| compound | space group | case | functional | remark | result |
|---|---|---|---|---|---|
| Pnma PdGe(111) on Fd-3m ZnAl2O4(110) | - | - | ML-r²SCAN+rVV10 | this method failed a lab check | separation work 1.17 J/m² |
| Ag₂PtO₃ | C2/m, No. 12 | N-for-O substitution | ML-HSE | further charges may be stable | (0/-) defect level above the top of the valence band 1.06 eV |
| Ba2Zn4GaSi3 | P-4m2 | - | ML-r²SCAN | - | estimated electronic band gap 0.00 eV |
| Al with La in solid solution (800 K) | - | - | ML-r²SCAN | - | Gibbs free energy of grain boundary segregation -1.79 eV |
| SrCN₂ (011̄2)/Ga₂AsP (100) [zincblende (110)] | - | - | ML-r²SCAN+rVV10 with HSE06 band edges | - | hole barrier from SrCN₂ into Ga₂AsP -2.34 eV |
| HfZr₂Nb₃ | C2/m, No. 12 | (010) facet | ML-GGA-PBEsol | - | work function 4.32 eV |
| amorphous Ti-Hf-Zr-O (cation ratio Ti:Hf:Zr = 39:38:23) | - | - | ML-r²SCAN+rVV10 | a learned potential made the glass | ρ 6.51 g/cm³ |
| Zn₂Co₃O₈ | P6₃mc, No. 186 | - | ML-r²SCAN+U | without LO-TO splitting | highest phonon wavenumber at q = 0 (without LO–TO splitting) 723 cm^-1 |
| Ni (nickel) | - | tellurium dissolved at low concentration | ML-r²SCAN | - | heat of solution ΔH_sol from the pure element 0.73 eV |
| ZrN (100)/Ba₂ZnO₃ (001) Schottky contact, coincidence cell 2 | - | - | ML-r²SCAN+rVV10 with HSE06 band edges | this method failed a lab check | electron Schottky barrier 0.41 eV |
| Ba₂Y₃Sn₄Ge₃O₁₅ | Cmc2₁, No. 36 | (001) facet | ML-r²SCAN+rVV10 | - | specific surface energy 0.53 J/m² |
| Ta4CoNi | I422 | - | ML-r²SCAN | - | rigidity modulus 78 GPa |
| Hf₃Cr/a-Al₂O₃ interface | - | - | ML-r²SCAN | a learned potential made the glass | work of separation with slabs frozen at the interface geometry 3.85 J/m² |
| SrMgZnSi₂O₇ | P1̄, No. 2 | - | ML-r²SCAN | - | formation energy from the elements -2.91 eV/atom |
| c-BN (001) with a Mo₃P overlayer | - | - | ML-r²SCAN with HSE06 band edges | this method failed a lab check | electron Schottky barrier 3.41 eV |
| La₂CoF₈ | P3m1, No. 156 | - | ML-r²SCAN+U and HSE06 | - | ε∞ 2.49 |